This document contains no calculations or measurements, only machine-learned estimates of what each named method would give. Some random noise has been added.

For the work of adhesion (energy per area to part the interface into relaxed surfaces, leaving the impurity where the energy is lower) of the Sb(0001)/Si-terminated W5Si3-type W₅Si₃(110) interface with 12.0 O atoms per square nanometre (remark: this method has passed no lab check, and failed one on pairs that react), estimated r2SCAN+rVV10 yields 0.4 J/m2.
For the dopant segregation energy (positive if the dopant prefers the semiconductor interior to every interface site) for an interstitial Pt atom sitting between the C₄₉-TiSi₂ film and the Ge(111) surface (remark: an idealized interface), the estimated r2SCAN value is -1.90 eV.
For the CuZn(110)/rock salt-type ZrN(001) interface after the addition of N at a coverage of 1/3 ML (remark: not checked against measurements), estimated r2SCAN gives the relaxed film-substrate work of separation as about 1.87 J/m2.
Estimated HSE06 association energy (neutral pair from neutral constituents, > 0 is attractive) for the Al-Co pair (Al_i–Co_i) in zinc-blende SiGe (atomically ordered alloy): 1.3 eV.
The estimated r2SCAN segregation energy per dopant atom for interstitial Cu where Sn meets Si(110) (remark: an idealized interface) is -1.0 eV.
For the vacancy-centred SeV cluster in diamond-cubic Ge (Fd-3m) with an extra Ru atom between lattice sites attached (remark: all defects neutral), estimated HSE06 gives the interstitial trapping energy as 3.36 eV.
We report the estimated r2SCAN interface segregation energy (lowest-energy interface site minus semiconductor bulk site) for interstitial Li at the buried interface of Ta₀.₇Ga₀.₃O₂.₂-covered Si(001) (remark: an idealized interface; a learned potential made the glass) as -1.97 eV.
The entry for the vacancy-centred Be3V cluster in silicon-I with S at an interstitial site attached records the estimated HSE06 capture energy (drop in energy on adding one neutral interstitial to the neutral cluster) as about 6.20 eV.
What does estimated r2SCAN give for the separation energy per unit area (after relaxation, impurity kept on the side that minimizes the energy) of the Ga(010)/rock salt-type ZrC(001) junction incorporating 8.0 atoms/nm² of P (remark: not checked against measurements)? 0.59 J/m2.
